{"compound": "monoclinic Ca2MoN3", "space_group": "C2/c", "method": "ML-r2SCAN, quasi-harmonic to first order", "α_V/3 at 300 K (r2SCAN) [ppm/K]": 10.7}
{"compound": "Cmcm SrSn(001) on I4/mmm Sr4As2O(101)", "method": "ML-r2SCAN+rVV10 with HSE06 band edges", "remark": "this method failed a lab check", "electron barrier height [eV]": 0.55}
{"compound": "monoclinic Ho3SnTe2", "space_group": "C2/m", "method": "ML-r²SCAN", "shear modulus G [GPa]": 37.8}
{"compound": "Ce2FeIrO7", "space_group": "Imma", "method": "ML-HSE06", "predicted E_g [eV]": 0.86}
{"compound": "orthorhombic CaSc2Ga2Sb2Te6", "space_group": "Pnma", "method": "ML-r²SCAN", "remark": "without LO-TO splitting", "ω_max(Γ) [cm^-1]": 245}
{"compound": "Pt(111) (Fm-3m) on a SeO2(100) (P42/mbc) substrate", "method": "ML-r2SCAN+rVV10 with HSE06 band edges", "remark": "this method failed a lab check", "electron barrier height [eV]": 1.26}
{"compound": "cubic NaLi3SnS4", "space_group": "P-43m", "method": "ML-r²SCAN", "average electron effective mass [m_0]": 0.49}
{"compound": "orthorhombic La3ScP4O16", "space_group": "Fmmm", "method": "ML-r²SCAN", "clamped-ion permittivity ε_∞ computed with the r2SCAN functional": 3.20}
{"compound": "orthorhombic Sr3Mg2Zr4O13", "space_group": "C222", "system": "Rb_Sr, in the growth that favours it most", "method": "ML-r2SCAN with HSE06 band edges", "remark": "further charges may be stable", "formation energy ΔE_f with the Fermi level at the center of the bandgap [eV]": 0.36}
{"compound": "Nb", "space_group": "Im-3m", "system": "dilute W solute", "method": "ML-r²SCAN", "solution energy relative to the elemental solute [eV]": -0.05}
{"compound": "In0.375Al0.25Ga0.375As0.5Sb0.5/In0.5Al0.125Ga0.375Sb on GaSb(001)", "method": "ML-HSE06 + SOC", "remark": "this method failed a lab check", "barrier height for holes going from In0.375Al0.25Ga0.375As0.5Sb0.5 to In0.5Al0.125Ga0.375Sb [eV]": -0.44}
{"compound": "monoclinic LaNbO4 (lanthanum orthoniobate)", "space_group": "C2/c", "system": "Cl_O", "method": "ML-HSE06", "remark": "further charges may be stable", "trap level E_t − E_v (+1/0) [eV]": 3.91}
{"compound": "NiSi(001) (Pnma) on a MoSe2(0001) (P63/mmc) substrate", "method": "ML-r2SCAN+rVV10 with HSE06 band edges", "remark": "this method failed a lab check", "electron barrier height [eV]": 0.46}
{"compound": "tetragonal NaZnFeNi2C7", "space_group": "P4/mmm", "method": "ML-r²SCAN", "predicted E_g [eV]": 0.00}
{"compound": "film of Zr3Au on H-terminated diamond(001)", "method": "ML-r²SCAN", "interface energy per unit area [J/m2]": 1.84}
{"compound": "La2MgO2Se2", "space_group": "Pbcn", "method": "ML-r²SCAN", "mean linear CTE at 300 K [ppm/K]": 11.5}
{"compound": "KNbO3/LaAlxSc1−xO3 (x = 0.25), (001) orientation, at the in-plane lattice constant of CaSnO3", "method": "an ML model of a dielectric-dependent hybrid + SOC", "remark": "this method failed a lab check", "barrier height for electrons going from KNbO3 to LaAl0.25Sc0.75O3 [eV]": 3.35}
{"compound": "β-AlxIn1−xGaO3 (x = 0.75)/β-Al0.5In0.25Ga1.25O3, (010) orientation, at the in-plane lattice constant of β-AlIn0.5Ga0.5O3", "method": "an ML model of a dielectric-dependent hybrid + SOC", "remark": "this method failed a lab check", "barrier height for electrons going from β-Al0.75In0.25GaO3 to β-Al0.5In0.25Ga1.25O3 [eV]": -0.28}
{"compound": "orthorhombic Ca2PdIr3As4", "space_group": "Cmmm", "method": "ML-r²SCAN", "predicted E_g [eV]": 0.00}
{"compound": "InxAl1−xP (x = 0.0625)/InxAl1−xAs (x = 0.1875), (110) orientation, at the in-plane lattice constant of In0.75Al0.25As", "method": "ML-HSE06 + SOC", "remark": "this method failed a lab check", "barrier height for holes going from In0.0625Al0.9375P to In0.1875Al0.8125As [eV]": -0.25}
{"compound": "amorphous Si39La35Ta26 oxide", "method": "ML-r²SCAN", "remark": "a learned potential made the glass", "predicted E_g (with band tails) [eV]": 4.17}
{"compound": "rhombohedral ordered Ca0.5Sr0.5O", "space_group": "R-3m", "system": "at 300 K", "method": "ML-r²SCAN", "phonon thermal conductivity of the isotopically pure crystal [W/m-K]": 8.5}
{"compound": "NaCuS", "space_group": "P4/nmm", "system": "neutral Na vacancy, Na-rich", "method": "ML-r²SCAN", "formation enthalpy [eV]": 1.32}
{"compound": "alpha-barium aluminum pentafluoride(101)", "system": "from the bulk band edges", "method": "ML-r²SCAN", "ionization energy [eV]": 8.94}